Estimated by a model fitted to DFT

ML-HSE06 run on zinc-blende CdTe, P substituting for Te immediately neighbouring one Na atom in an interstitial position finished: pair binding energy for a Fermi level at the conduction band's bottom = 0.47 eV